Within ML-HSE06 + SOC, the InGaAs (In content 62.5%)–In$_{0.875}$Ga$_{0.125}$As$_{0.4375}$P$_{0.5625}$ heterointerface, coherently strained to (110)-oriented InP (remark: this method failed a lab check) is found to have a barrier height for electrons going from In$_{0.625}$Ga$_{0.375}$As to In$_{0.875}$Ga$_{0.125}$As$_{0.4375}$P$_{0.5625}$ of 0.2 eV. the PtGe–GaN(000$\bar{1}$) interface was studied in ML-r²SCAN, where its interface energy E$_{int}$ equals 1.4 J m-2. a-P$_{0.7}$Lu$_{0.3}$O$_{0.91}$N$_{0.39}$/GaN was studied in ML-r2SCAN with hybrid band edges (remark: a learned potential made the glass; this method failed a lab check), where its barrier height for electrons going from GaN to P$_{0.7}$Lu$_{0.3}$O$_{0.91}$N$_{0.39}$ equals 3.5 eV. Within ML-HSEsol, monoclinic BaGa$_4$Se$_7$ [Pc, #7] is found to have an ε$_∞$ of 6.0. Within ML-r2SCAN+rVV10, orthorhombic YbBi$_5$ [Cmmm, #65] is found to have a plasma frequency of 4.6 eV. Within ML-r2SCAN+rVV10, amorphous Co61Sr39 oxide (remark: a learned potential made the glass) is found to have a ΔE$_f$ of -2.2 eV atom⁻¹. a-SiO$_2$/a-HfO$_2$ (oxide layer: 75% Sn + 25% Ta) was studied in ML-r²SCAN (remark: a learned potential made the glass; this method failed a lab check; the HfO2 is largely crystalline), where its ΔV$_T$ equals -0.09 V. an Au(111)/CaMoO$_4$(001) stack was studied in ML-r2SCAN+rVV10 (remark: this method failed a lab check), where its work of separation (WoS) equals 0.5 J m-2. Within ML-HSE06, a Cl-for-O substitution in tetragonal SrTe$_3$O$_8$ [P4$_2$/m, #84] (remark: further charges may be stable) is found to have a charge-state transition level (+/0) referenced to the VBM of 2.7 eV. KLiMnI4 [I-4] was studied in ML-r2SCAN+U+rVV10, where its effective mass of a hole (m*$_h$) equals 3.1 m₀. Within ML-DD-RSH-CAM, a Mg-for-In substitution in monoclinic InAl$_2$As$_3$ [Cc, #9] (remark: further charges may be stable) is found to have a charge-state transition level (0/-) referenced to the VBM of 0.0 eV. rhombohedral Pb$_2$P$_2$Se$_6$ [R$\bar{3}$, #148] was studied in ML-HSE06, where its estimated bandgap energy equals 1.9 eV. Within ML-HSE06 with spin-orbit coupling where it matters, over all directions, KNaLi2Mg6S8 [Pmm2] is found to have an electron effective mass m* of 0.4 m₀. A (110)-oriented surface of cubic Ca$_3$La$_2$Ga$_2$Co$_2$Ni$_2$ [I$\bar{4}$3m, #217] was studied in ML-r²SCAN, where its electron work function equals 2.6 eV. A missing O atom in tetragonal Na$_2$LiVO$_4$ [I$\bar{4}$, #82] (optimal growth conditions for forming the defect) was studied in ML-r2SCAN with HSE06 band edges (remark: further charges may be stable), where its defect formation energy at mid-gap equals 0.8 eV. The (100) surface of Ba2CaMoO6 [I4/m] was studied in ML-r2SCAN+rVV10, where its surface energy σ equals 1.2 J m-2. Ca2ZnSnO5 [Cmc21] was studied in ML-r²SCAN, where its B$_0$ equals 112 GPa. LaPt4Rh [P-6m2] was studied in ML-r²SCAN, where its modulus of rigidity (G) equals 78 GPa. a-SiO$_2$/a-HfO$_2$ (oxide layer: 75% Ce + 25% Sm) was studied in ML-r²SCAN (remark: a learned potential made the glass; this method failed a lab check; the HfO2 is largely crystalline), where its ΔV$_T$ equals -0.48 V. Within ML-r2SCAN+rVV10, tetragonal Fr$_5$ZrAg$_6$I$_{12}$Br$_3$ [I$\bar{4}$2m, #121] is found to have an effective mass of a hole (m*$_h$) of 0.9 m₀. Within ML-HSE06, a-S$_{0.55}$Si$_{0.32}$As$_{0.13}$ (remark: a learned potential made the glass) is found to have an estimated band gap E$_g$ excluding band-tail states of 3.2 eV. Within ML-r²SCAN, Cr3Si on diamond(111) is found to have an interface energy E$_{int}$ of 4.0 J m-2. Within ML-r2SCAN+rVV10 with HSE06 band edges, I4$_1$md TaAs(103)/P2$_1$/c Bi$_2$O$_3$(010) (remark: this method failed a lab check) is found to have an n-SBH of 0.9 eV. Within ML-r²SCAN, the (001) surface of Cd2SbSi4 [Pnma] is found to have a surface energy σ of 0.5 J m-2.